Surrogate-model predictions

crystal, space group, system, functional, remark, result
B4 ZnO, -, gallium–tin complex (Ga_Zn–Sn_Zn), surrogate HSE06, shallow levels aren't counted, (3+/2+) level relative to the valence band maximum 1.96 eV
ceria (CeO2), "Fm-3m, No. 225", defect pair of a Cl-on-O substitution and a Ge-on-Ce substitution, ML-estimated HSE06, shallow levels aren't counted, (1+/1−) level relative to the valence band maximum 3.06 eV
monoclinic HfO2, -, niobium–lithium complex (Nb_Hf–Li_i), ML-HSE06, shallow levels aren't counted, (0/1−) level relative to the valence band maximum 5.6 eV
beta-Ga2O3, C2/m, scandium–oxygen complex (Sc_Ga–O_i), ML-predicted HSE06, shallow levels aren't counted, (0/2−) level relative to the valence band maximum 3.04 eV
zinc-blende SiGe, F-43m, "Ga on Si's site next to Li on Ge's site, an ordered alloy", ML-HSE06, shallow levels aren't counted, (1−/2−) level relative to the valence band maximum 0.61 eV
monoclinic ZrO2, -, copper–carbon complex (Cu_Zr–C_i), ML-predicted HSE06, shallow levels aren't counted, (1−/2−) level relative to the valence band maximum 3.57 eV
cubic diamond (C), -, aluminum–copper complex (Al_C–Cu_i), surrogate HSE06, shallow levels aren't counted, (1+/0) level relative to the valence band maximum 0.36 eV
bixbyite In2O3, Ia-3, carbon–sulfur complex (C_O–S_O), ML-HSE06, shallow levels aren't counted, (6+/4+) level relative to the valence band maximum 1.19 eV
MgO, Fm-3m, lanthanum–nitrogen complex (La_Mg–N_O), estimated HSE06, shallow levels aren't counted, (1+/0) level relative to the valence band maximum 1.91 eV
rutile TiO2, P42/mnm, lanthanum–lithium complex (La_Ti–Li_Ti), estimated HSE06, shallow levels aren't counted, (0/1−) level relative to the valence band maximum 0.52 eV
CaF2, Fm-3m, Cl on F's site next to Mg on Ca's site, estimated HSE06, shallow levels aren't counted, (2+/1+) level relative to the valence band maximum 1.19 eV
diamond cubic Si, Fd-3m, palladium–palladium complex (Pd_Si–Pd_Si), ML-HSE06, shallow levels aren't counted, (2+/1+) level relative to the valence band maximum 0.05 eV
zinc-blende SiC, -, bismuth–oxygen complex (Bi_Si–O_C), surrogate HSE06, shallow levels aren't counted, (3+/2+) level relative to the valence band maximum 0.54 eV
wurtzite BeO, P63mc, Fe on Be's site next to N on O's site, ML-HSE06, shallow levels aren't counted, (2+/1+) level relative to the valence band maximum 0.28 eV
beta-Si3N4, -, vacancy–potassium complex (V_N–K_i), ML-estimated HSE06, shallow levels aren't counted, (2+/1+) level relative to the valence band maximum 1.91 eV
argutite (GeO2), -, silver–zirconium complex (Ag_Ge–Zr_Ge), ML-estimated HSE06, shallow levels aren't counted, (1+/0) level relative to the valence band maximum 0.36 eV